formula, space group, method, cohesive energy with SOC [eV per atom]
ZrAuKTe3, P-1, ML-r2SCAN+rVV10, 3.8